Estimates only: a machine-learned model predicted what each named method would give, and no value below is a calculation or measurement. Some random noise has been added.

Evaluating the relaxed separation work for fluorite-type CaF2(110) coated with TiN(001), with an amount of N equivalent to 1/4 ML at the boundary (remark: this method failed a lab check: a work of adhesion's change between two substrates) with ML-estimated r2SCAN+rVV10 gives 0.7 J/m².
For the Pd interstitial in the first coordination shell of interstitial Ti in silicon, the pair binding energy (neutral charge states, negative if unbound) at the ML-estimated HSE06 level of theory is 0.9 eV.
The predicted solute segregation energy (energy with the dopant at its preferred interface site less that with it in the semiconductor) for substitutional B on the Si site at the AuCu/Si(001) interface (remark: an idealized interface), using ML-estimated r2SCAN, is about -0.6 eV.
Note on Fe at an interstitial site where YPt3 meets Ge(110) (remark: an idealized interface): segregation energy (dopant energy at the best interface site minus that inside the semiconductor) with ML-estimated r2SCAN is about -1.9 eV.
Here the work of separation (relaxed separated slabs minus the joined interface, per unit area, with the impurity on its preferred side) for bixbyite-type Sc2O3(110) coated with W(110), with Ti at a dose of 5.9e14 cm^-2 at the boundary (remark: not checked against measurements) is given by ML-estimated r2SCAN as 2.59 J/m2.
According to ML-estimated HSE06, the attachment energy (one extra neutral interstitial joining a neutral cluster, positive if bound) for one H atom in an interstitial position attached to a vacancy with four Zn on neighbouring lattice sites in Si equals 2.04 eV.
Next is a film of TiN(001) on Ta2C(01-11) (anti-CdI2 structure) with C at a dose of 6.7e14 cm^-2 at the interface (remark: not checked against measurements), where ML-estimated r2SCAN puts the relaxed work of separation (impurity left on the energetically preferred surface) at 1.2 J/m2.
If ML-estimated r2SCAN is used for amorphous Y0.8Al0.2O1.5 on Si(001) with substitutional S at the interface (remark: an idealized interface; a learned potential made the glass), the resulting segregation energy (minimum dopant energy over interface sites minus its energy within the semiconductor) is -1.15 eV.
ML-estimated HSE06 neutral-pair binding energy (positive when the pair is more stable than its separate neutral parts) for a complex of a single Sn atom replacing Ge and the Na_i defect at nearest-neighbour separation in Ge (Fd-3m): 0.2 eV.
